Estimates, from a fitted model

# ML-estimated formation energy [eV per atom]
Ca9Ge3Ru2O19: -2.67
CeSi4Ge3: -0.26
BaZn13: -0.17
YbPd4: -0.55
Li3P2: -0.73
CdAl2H8: 0.04
K10Mn6VO2F23: -2.97
Pr3Sb2Se2I11: -1.15
CaSiSe3: -1.26
Ca3Ga4P6: -0.86
KPO4: -1.92
TlH9Br3N3: -0.46
SiRu8: -0.11
InMoSi: -0.20
Cu1.78Ag0.02S: -0.26
hexagonal NbHg5 [P6/mmm]: 0.06